These calculated values have been blurred a little, so none is exact

Within approximate HSE06, a substitutional Mg impurity at the Hf site next to a substitutional Zr impurity at the Hf site in m-hafnia (remark: the host may rearrange around Mg_Hf–Zr_Hf(+1); a lower state of Mg_Hf–Zr_Hf(+1) may be missing) is found to have a donor ionization energy (+1/0) of 5.11 eV.
Within approximate HSE06, Bi on a lattice site next to Te on a lattice site in c-silicon is found to have an E_CBM - E(+3/+1) of 0.83 eV.
Within approximate HSE06, a substitutional Fe impurity at the Ga site next to a substitutional Zn impurity at the Ga site in β-gallium(III) oxide is found to have an E_CBM - E(0/-1) of 3.5 eV.
Sc on Si's site next to a vacancy of C in 4H-SiC (space group P63mc) was studied in approximate HSE06, where its E_CBM - E(-1/-2) equals 0.91 eV.